Machine-learned estimates follow: all values approximate what the named method would give, and none is a calculation or measurement. Some random noise has been added.

As for an interface holding 11.2 S atoms per square nanometre between Nb(110) and corundum-structured Al<sub>2</sub>O<sub>3</sub>(11-20) (remark: this method failed a lab check: a work of adhesion's change between two substrates), the relaxed work of separation with ML-predicted r2SCAN+rVV10 comes out at 0.3 J/m2.
For the binding energy of the added interstitial of the complex formed when the N interstitial joins a dopant-vacancy complex of composition Al2V in diamond cubic elemental silicon (Fd-3m, cubic) (remark: all defects neutral), ML-predicted DFT-HSE06 yields about 4.7 eV.
This section concerns Hf(0001) deposited over O impurities at 1.2e15 cm⁻² on Hf-terminated HfB<sub>2</sub>(0001) (remark: not checked against measurements), whose interfacial work of separation in ML-predicted DFT-r2SCAN is about 2.0 J/m2.
ML-predicted DFT-HSE06 E_bind (isolated defects minus complex) for neutral defects for Bi on Ge's site next to Ru on Ge's site in zinc-blende SiGe (F-43m, an ordered alloy): 1.6 eV.
Within ML-predicted DFT-r2SCAN, the work of separation (relaxed separated slabs minus the joined interface, per unit area, with the impurity on its preferred side) for a film of Al<sub>3</sub>Sc(111) on WSi<sub>2</sub>(001) with 4.9e14 atoms/cm² of Cl at the interface (remark: not checked against measurements) comes to 0.4 J/m2.
Turning to an interface holding 1.3e15 atoms/cm² of N between W(110) and ZrN(001) (remark: not checked against measurements), the ML-predicted DFT-r2SCAN work of separation amounts to 2.5 J/m2.
The entry for aluminum-site antimony next to interstitial tungsten in rhombohedral LaAlO3 (R-3c) records the ML-predicted DFT-HSE06 binding energy (positive if they attract) (between neutral defects) as about 0.5 eV.
In this work, the bulk-to-interface transfer energy (dopant energy at the best interface site minus that in the semiconductor) for one Mg atom in place of a host Si atom at the boundary between Si(110) and a film of Ta (remark: an idealized interface) at the ML-predicted DFT-r2SCAN level is -2.5 eV.
The work of separation (relaxed, with the impurity staying on whichever surface gives the lower energy) obtained with ML-predicted r2SCAN+rVV10 for an overlayer of Cu(001) on V-terminated V<sub>2</sub>AlC(0001) with C at a coverage of 0.38 ML at the buried interface (remark: this method has passed no lab check, and failed one on pairs that react) is 4.21 J/m2.
For a system consisting of the F_i defect at the SiGe(110) face beneath a layer of RuO<sub>2</sub> (rutile type) (remark: an idealized interface), the ML-predicted DFT-r2SCAN segregation energy (best interface site versus semiconductor bulk, negative values favour pile-up) is about -1.4 eV.
For Cr_Ga–Cl_N in wurtzite GaN (P63mc, hexagonal), the complex binding energy (isolated defects minus complex) for neutral defects at the ML-predicted DFT-HSE06 level of theory is about 0.8 eV.
For the total neutral-cluster binding energy of the vacancy-dopant cluster BiB2V in α-germanium, ML-predicted DFT-HSE06 yields about 1.8 eV.
Estimated bulk-to-interface transfer energy (dopant energy at the best interface site minus that in the semiconductor) for Ti at an interstitial site placed at the a-AlO<sub>1.29</sub>N<sub>0.14</sub>-on-Si(001) interface (remark: an idealized interface; a learned potential made the glass) (ML-predicted DFT-r2SCAN): 0.3 eV.
Our ML-predicted DFT-r2SCAN estimate of the segregation energy (negative when the best interface site is more stable than a site inside the semiconductor) for the LaRh<sub>3</sub> (relaxed from COD 1539391)/Si(111) interface with the Zn interstitial (remark: an idealized interface) is about -2.5 eV.
For a system consisting of Ni(001)/Y<sub>2</sub>SiO<sub>5</sub>(001) with H at a coverage of 0.38 ML between film and substrate (remark: this method failed a lab check: a work of adhesion's change between two substrates), the ML-predicted r2SCAN+rVV10 relaxed work of separation is about 1.40 J/m2.
Property: dopant segregation energy (positive if the dopant prefers the semiconductor interior to every interface site); system: the CaGe/Si(001) interface with a single Ta interstitial (remark: an idealized interface); ML-predicted DFT-r2SCAN value: -0.83 eV.
